Estimated by a model fitted to DFT

According to estimated r²SCAN+rVV10, Pnma ZrPtGe(001) on P6422 TaSi2(10-11) has a work of separation (WoS) of 3.35 J m-2.
At the estimated r²SCAN+rVV10 level, CaSe(100) covered by VIr3(100) (remark: this method failed a lab check: work of separation) shows a work of separation (WoS) of 1.53 J m-2.
At the estimated r²SCAN+rVV10 level, Fm-3m Co2FeGa(100) on Pm-3n V3Si(100) shows a work of separation (WoS) of 4.56 J m-2.
At the estimated r²SCAN+rVV10 level, rhombohedral InSe(0001) covered by Pd3Te2(021) (remark: this method failed a lab check: work of separation) shows a work of separation (WoS) of 0.51 J m-2.
According to estimated r²SCAN+rVV10, CuPN2(100) covered by MoP2(111) (remark: this method failed a lab check: work of separation) has a work of separation (WoS) of 2 J m-2.
At the estimated r²SCAN+rVV10 level, the V(110)–Ga2O3(0001) (corundum type) interface (remark: this method failed a lab check: a work of adhesion's change between two substrates) shows an interfacial cleavage energy of 2.47 J m-2.
At the estimated r²SCAN+rVV10 level, I4/mmm BaO2(001) on Pnnm InS(100) shows a work of separation (WoS) of 0.36 J m-2.
According to estimated r²SCAN+rVV10, Nb3S4(10-10) covered by TaSe3(001) has a work of separation (WoS) of 1.6 J m-2.
At the estimated r²SCAN+rVV10 level, CaWO4(101) covered by Ag3Sn(100) (remark: this method failed a lab check: work of separation) shows a work of separation (WoS) of 0.49 J m-2.
According to estimated r²SCAN+rVV10, Rb2SnCl6(111) covered by V(111) (remark: this method failed a lab check: work of separation) has a work of separation (WoS) of 2.09 J m-2.
According to estimated r²SCAN+rVV10, perovskite CaSnO3(010) covered by BiInO3(100) has a work of separation (WoS) of 1.54 J m-2.
According to estimated r²SCAN+rVV10, CuAl2(101) covered by TiRe(111) has a work of separation (WoS) of 5.02 J m-2.
At the estimated r²SCAN+rVV10 level, cubic C(110) covered by Ni3P(110) (remark: this method failed a lab check: work of separation) shows a work of separation (WoS) of 3.17 J m-2.
At the estimated r²SCAN+rVV10 level, TaP(101) covered by WTe2(001) shows a work of separation (WoS) of 0.68 J m-2.
At the estimated r²SCAN+rVV10 level, the Ni(111)–CrB-type VB(101) interface (remark: this method has passed no lab check, and failed one on pairs that react) shows an interfacial cleavage energy of 4.37 J m-2.
According to estimated r²SCAN+rVV10, ZrS(001) covered by Ag(111) has a work of separation (WoS) of 0.91 J m-2.